Surrogate-model predictions

Within estimated HSE06, N substituting for O next to a Cr atom at an interstitial site in monoclinic ZrO2 in P21/c is found to have a binding energy (positive if they attract) (Fermi level at mid-gap) of 1.12 eV.